ML-r²SCAN with HSE06 band edges predicts that CoSi2 in contact with N-terminated diamond(001) (remark: this method failed a lab check) has an electron barrier of 3.16 eV.
ML-r²SCAN with HSE06 band edges predicts that ErGa3 on Si(111) (remark: this method failed a lab check; 4f levels left out) has an electron barrier of 0.38 eV.
ML-r²SCAN with HSE06 band edges gives HfN in contact with 3C-SiC(110) (remark: this method failed a lab check) an electron barrier of 0.54 eV.
ML-r²SCAN with HSE06 band edges predicts that MgIn in contact with ZnO(000-1) (remark: this method failed a lab check) has an electron barrier of -0.07 eV.
ML-r²SCAN with HSE06 band edges predicts that NbGa3 in contact with Ge(001) (remark: this method failed a lab check) has an electron barrier of 0.54 eV.
ML-r²SCAN with HSE06 band edges gives Hf2Ga3 in contact with GaN(0001) (remark: this method failed a lab check) an electron barrier of 0.32 eV.
ML-r²SCAN with HSE06 band edges predicts that Rh2P in contact with GaN(0001) (remark: this method failed a lab check) has an electron barrier of 0.89 eV.
ML-r²SCAN with HSE06 band edges predicts that VH2 in contact with Ge(110) (remark: this method failed a lab check) has an electron barrier of 0.46 eV.
ML-r²SCAN with HSE06 band edges gives CaMg2 in contact with InGaAs2(001) (remark: this method failed a lab check) an electron barrier of -0.45 eV.
ML-r²SCAN with HSE06 band edges gives YAu in contact with Si(001) (remark: this method failed a lab check) an electron barrier of 0.11 eV.
ML-r²SCAN with HSE06 band edges predicts that TiIr in contact with CdS(10-10) (remark: this method failed a lab check) has an electron barrier of 0.14 eV.
ML-r²SCAN with HSE06 band edges predicts that Zr3Au in contact with SiGe(001) (remark: this method failed a lab check) has an electron barrier of 0.42 eV.
ML-r²SCAN with HSE06 band edges gives NbSn2 in contact with AlGaSb2(001) (remark: this method failed a lab check) an electron barrier of 0.54 eV.
ML-r²SCAN with HSE06 band edges predicts that Pt3Ga in contact with CdS(0001) (remark: this method failed a lab check) has an electron barrier of 0.53 eV.
ML-r²SCAN with HSE06 band edges predicts that ZrTe3 in contact with GaN(000-1) (remark: this method failed a lab check) has an electron barrier of 1.28 eV.
ML-r²SCAN with HSE06 band edges predicts that ScGa in contact with ZnTe(110) (remark: this method failed a lab check) has an electron barrier of 0.81 eV.